Compound  Method  Remark  E_form [eV per atom]
amorphous La52Cr48 oxide  ML-r²SCAN+rVV10  a learned potential made the glass  -2.97
amorphous Ge25Sb6Te42Se27  ML-r²SCAN+rVV10  a learned potential made the glass  -0.04
amorphous Si66H16C18 at 2.053 g/cm³  ML-r²SCAN+rVV10  a learned potential made the glass  0.26
amorphous Mg72Fe28 oxide  ML-r²SCAN+rVV10  a learned potential made the glass  -2.62